Estimates, from a fitted model

Columns: ML-estimated isotropic shear modulus [GPa]; ML-estimated thermal conductivity [W/(m K)]; ML-estimated Debye characteristic temperature [K]
ICl5 5.2, 0.73, 141
Ti2FeMg 47.4, 16.7, 397
CrNiRh 96, 29.3, 435
Ce5P4 39.6, 2.12, 271
BaGd2Al2S7 28.3, 0.76, 282
EuPbCl7 7.9, 0.98, 147
GeIrS 104, 14.8, 407
Ca0.003Mg0.001Mn0.976Fe0.011SiO3 54, 3.02, 556
SrPdO3 59, 4.28, 396
Ca2ZrSiO6 99, 4.08, 663
SrBiF5 28.6, 0.89, 283
BaRuWSe6 14.8, 1.07, 164
Ba0.92Ni4Sb4.4Sn7.6 [Im-3] 42.0, 17.0, 263
NbTaV 48.9, 16.4, 274
Nd0.1Eu0.9 9.1, 1.86, 122
NaLa3O5 49.2, 1.87, 368
Nd2CaAl2O7 107, 3.50, 598
ScPSe5 [P4/mmm] 12.4, 1.72, 186
NaTiGeSbO7 52, 2.63, 476
Gd2BaAl2O7 94, 2.70, 506
Mn6AlSiC4 103, 7.0, 600
Ag2GeP2 29.5, 1.84, 241
SiRh2 87, 13.2, 373
HoSiS 57, 14.9, 366
Ta4AgN3 111, 16.5, 327
Hf2Sm2O7 94, 1.96, 459
B4Mo3 213, 60, 781
Mg2WS4 35.3, 2.99, 326
Cu1.91Ni0.09O 11.4, 4.06, 191
Al0.8Co6.2568Pt0.0632W0.88 102, 19.4, 455
Mg13P10 32.5, 4.47, 437
Ba4Ce6Sn8O29 71, 2.43, 433